Estimated by a model fitted to DFT

ML-estimated r²SCAN+rVV10 run on CaF2(111) with a Pb3O4(110) overlayer finished: work of separation = 0.3 J/m2
ML-estimated r²SCAN+rVV10 run on CuAu(101)/Ca-terminated CaTiO3(010) interface (remark: this method failed a lab check: a work of adhesion's change between two substrates) finished: work of separation = 0.91 J/m2